Crystal, Symmetry, Case, Method, Remark, Result
In2GeSe4, I222, -, ML-HSE06, -, predicted band gap Eg 1.66 eV
(1 1 0) Cd4P3Rb surface, P4/mmm, from the bulk band edges, ML-HSE06, -, IP 4.22 eV
AlCuGeS3, C2221, -, "ML-r²SCAN, without spin-orbit coupling, averaged at 300 K, over all directions", -, ⟨mh*⟩ 1.17 m_0
ZrAgPd, Imm2, -, ML-r2SCAN, -, compression modulus 143 GPa
Be4MnTe5, I-4, temperature: 300, ML-r²SCAN+rVV10, -, "lattice contribution to the thermal conductivity at 300 K (directional average, single isotope per element, r2SCAN + BTE) 25.5 W/m-K"
SrHfO3/YLuO3 interface grown on BaZr0.75Ti0.25O3(001), -, -, an ML model of a dielectric-dependent hybrid + SOC, this method failed a lab check, conduction band discontinuity ΔEc (positive if higher in the second layer) 0.74 eV
La5NSe4, I4/mmm, -, ML-r²SCAN+rVV10, -, compression modulus 81 GPa
TaIr on CdS(000-1), -, -, ML-r²SCAN with HSE06 band edges, this method failed a lab check, n-type barrier height 0.35 eV